## Y₅MgAu₄ in No. 160
ML-r²SCAN results
speed of sound (longitudinal): 3.61 km/s

## La6Tb5O in C2/m
ML-r²SCAN+rVV10 results
speed of sound (longitudinal): 2.99 km/s